ML estimates for materials that may not exist.

Hf<sub>3</sub>SiO<sub>8</sub> (I-42m), Te substitutional on O (TeO) by ML-DFT-HSE06 (remark: further charges may be stable) -> transition level above valence band (0/-1) 5.0 eV
amorphous As70La26Sc4 oxynitride with 35% N by ML-DFT-HSE06 (remark: a learned potential made the glass) -> estimated gap with tail states 3.5 eV
In0.75Al0.25As0.9375P0.0625/In0.4375Al0.1875Ga0.375As0.375P0.625 on In0.8125Ga0.1875P(001) by ML-HSE06 + spin-orbit coupling (remark: this method failed a lab check) -> hole barrier from the first layer into the second 0.3 eV
junction between BaSn<sub>0.25</sub>Ti<sub>0.75</sub>O<sub>3</sub> and SrHf<sub>0.5</sub>Ge<sub>0.5</sub>O<sub>3</sub> on a (001) K<sub>0.5</sub>Ag<sub>0.5</sub>TaO<sub>3</sub> substrate by an ML model of a dielectric-dependent hybrid + spin-orbit coupling (remark: this method failed a lab check) -> electron barrier from the first layer into the second 3.1 eV
Fm-3m Rb2SnCl6(111) on P42/n Zr3Ge(100) by ML-r2SCAN+rVV10 (remark: this method failed a lab check) -> work of separation 2.4 J/m²
amorphous Ge<sub>10</sub>P<sub>8</sub>Te<sub>35</sub>Se<sub>47</sub> by ML-r2SCAN+rVV10 (remark: a learned potential made the glass) -> density 4.7 g/cm³
K2SnP2S6 (P-3), K on P's site by ML-r2SCAN+rVV10 with HSE06 band edges (remark: further charges may be stable) -> transition level above valence band (0/-1) 1.0 eV
NiCo<sub>2</sub> (I4<sub>1</sub>/amd) by ML-DFT-r2SCAN -> formation energy 0.0 eV per atom
ReMoCaKO<sub>8</sub> (P2/c) by ML-DFT-HSE06 -> estimated band gap 4.4 eV
La<sub>2</sub>Si<sub>2</sub>O<sub>7</sub>(011) covered by monoclinic MoO<sub>2</sub>(10-1) by ML-r2SCAN+rVV10 (remark: this method failed a lab check) -> work of separation 0.7 J/m²
Fe<sub>2</sub>NbBa (P4/mmm) by ML-DFT-r2SCAN -> plasma frequency 3.1 eV
Al2Se2ICl (Cm) by ML-DFT-r2SCAN -> electronic permittivity by r2SCAN 4.0
ScAuTe<sub>2</sub> (Amm2) by ML-r2SCAN+rVV10 -> bulk modulus 63 GPa
amorphous 41.9BaO·31.4WO<sub>3</sub>·22GeO<sub>2</sub>·4.7In<sub>2</sub>O<sub>3</sub> by ML-r2SCAN+rVV10 (remark: a learned potential made the glass) -> density 5.6 g/cm³
amorphous SiO2/HfO2 with an oxide layer of 75% Ta and 25% Pr by ML-DFT-r2SCAN (remark: a learned potential made the glass; this method failed a lab check; the HfO2 is largely crystalline) -> threshold shift -0.24 V
BL LiPSe<sub>3</sub> by ML-r2SCAN+rVV10 (remark: this method failed a lab check) -> work of separation 0.23 J/m²